mercuric sulfide (space group No. 154), lithium substitutional on mercury
functional: ML-DD-RSH-CAM
remark: further charges may be stable
(0/-1) acceptor level above the valence band: 0.67 eV

Rh2Ge3Se3 (space group R-3), Sb on Se's site
functional: ML-HSE
remark: further charges may be stable
(0/-1) acceptor level above the valence band: 0.00 eV

lanthanum oxychloride (space group No. 129), nitrogen substitutional on oxygen
functional: ML-r2SCAN with HSE06 band edges
remark: further charges may be stable
(0/-1) acceptor level above the valence band: 2.10 eV

Y3In3HfSe8 (space group No. 166), selenium-on-indium antisite
functional: ML-r2SCAN with HSE06 band edges
remark: further charges may be stable
(0/-1) acceptor level above the valence band: 0.00 eV

Sr3In2P4 (space group No. 58), copper substitutional on strontium
functional: ML-DD-RSH-CAM
remark: further charges may be stable
(0/-1) acceptor level above the valence band: 0.30 eV

BaSr2O3 (space group No. 71), nitrogen substitutional on oxygen
functional: ML-HSE
remark: further charges may be stable
(0/-1) acceptor level above the valence band: 2.24 eV

Mg3WN4 (space group No. 31), tungsten-on-magnesium antisite
functional: ML-r2SCAN with HSE06 band edges
remark: further charges may be stable
(0/-1) acceptor level above the valence band: 3.99 eV

β-zinc oxalate, fluorine substitutional on oxygen
functional: ML-HSE
remark: further charges may be stable
(0/-1) acceptor level above the valence band: 4.33 eV

ordered MoSe1.5S0.5 (space group No. 156), niobium substitutional on molybdenum
functional: ML-r2SCAN+rVV10 with HSE06 band edges
remark: further charges may be stable
(0/-1) acceptor level above the valence band: 0.07 eV

VSb4O12 (space group No. 1), silicon substitutional on vanadium
functional: ML-r2SCAN with HSE06 band edges
remark: further charges may be stable
(0/-1) acceptor level above the valence band: 1.76 eV

Ge3N4 (space group P63/m), Si on N's site
functional: ML-HSE
remark: further charges may be stable
(0/-1) acceptor level above the valence band: 3.16 eV

CsTlCl2 (space group No. 166), carbon substitutional on cesium
functional: ML-r2SCAN+rVV10 with HSE06 band edges
remark: further charges may be stable
(0/-1) acceptor level above the valence band: 2.54 eV

Sr4PtSb2 (space group No. 122), carbon substitutional on strontium
functional: ML-HSE
remark: further charges may be stable
(0/-1) acceptor level above the valence band: 0.82 eV

BaMoO4 (space group I41/a), interstitial H
functional: ML-r2SCAN with HSE06 band edges
remark: further charges may be stable
(0/-1) acceptor level above the valence band: 4.78 eV

CuSCN (space group P63mc), Cl on S's site
functional: ML-r2SCAN with HSE06 band edges
remark: further charges may be stable
(0/-1) acceptor level above the valence band: 1.00 eV

Sc3InS6 (space group No. 146), nickel substitutional on indium
functional: ML-r2SCAN with HSE06 band edges
remark: further charges may be stable
(0/-1) acceptor level above the valence band: 0.56 eV

ordered In0.25Al0.75Sb (space group No. 121), antimony-site vacancy
functional: ML-HSE
remark: further charges may be stable
(0/-1) acceptor level above the valence band: 0.73 eV

Al3GeAsS8 (space group Cc), Pt on Al's site
functional: ML-HSE
remark: further charges may be stable
(0/-1) acceptor level above the valence band: 1.29 eV

cadmium sulphide (space group No. 216), nitrogen substitutional on sulfur
functional: ML-r2SCAN with HSE06 band edges
remark: further charges may be stable
(0/-1) acceptor level above the valence band: 0.67 eV

ordered Ga0.5In0.5P (space group No. 115), phosphorus-on-gallium antisite
functional: ML-HSE
remark: further charges may be stable
(0/-1) acceptor level above the valence band: 1.72 eV

RbTmO2 (space group No. 166), nitrogen substitutional on oxygen
functional: ML-r2SCAN with HSE06 band edges
remark: further charges may be stable; 4f levels left out
(0/-1) acceptor level above the valence band: 2.48 eV

Ba2Al2O5 (space group No. 74), chlorine substitutional on oxygen
functional: ML-r2SCAN with HSE06 band edges
remark: further charges may be stable
(0/-1) acceptor level above the valence band: 3.81 eV

aluminium sulfide (space group No. 167), vanadium substitutional on aluminum
functional: ML-HSE
remark: further charges may be stable
(0/-1) acceptor level above the valence band: 2.05 eV

Rb2CdSnSe4 (space group No. 31), manganese substitutional on cadmium
functional: ML-r2SCAN with HSE06 band edges
remark: further charges may be stable
(0/-1) acceptor level above the valence band: 2.33 eV

arsenic(III) sulfide (space group No. 2), selenium substitutional on arsenic
functional: ML-HSE
remark: further charges may be stable
(0/-1) acceptor level above the valence band: 1.29 eV

lithium borohydride monoammoniate (space group No. 62), sulfur substitutional on nitrogen
functional: ML-r2SCAN+rVV10 with HSE06 band edges
remark: further charges may be stable
(0/-1) acceptor level above the valence band: 4.82 eV

Mg15Cd5Se19 (space group No. 215), chromium substitutional on magnesium
functional: ML-r2SCAN+rVV10 with HSE06 band edges
remark: further charges may be stable
(0/-1) acceptor level above the valence band: 2.21 eV

Ag3SbSe4 (space group P1), Sb on Se's site
functional: ML-r2SCAN+rVV10 with HSE06 band edges
remark: further charges may be stable
(0/-1) acceptor level above the valence band: 0.50 eV

CdInPSe (space group No. 160), selenium-on-cadmium antisite
functional: ML-HSE
remark: further charges may be stable
(0/-1) acceptor level above the valence band: 1.35 eV

MgCd12Te9Se4 (space group No. 2), lithium substitutional on magnesium
functional: ML-r2SCAN+rVV10 with HSE06 band edges
remark: further charges may be stable
(0/-1) acceptor level above the valence band: 0.06 eV

ScN (space group Fm-3m), Ni on Sc's site
functional: ML-r2SCAN with HSE06 band edges
remark: further charges may be stable
(0/-1) acceptor level above the valence band: 0.36 eV

Zr2N2Se (space group No. 194), aluminum substitutional on zirconium
functional: ML-DD-RSH-CAM
remark: further charges may be stable
(0/-1) acceptor level above the valence band: 0.00 eV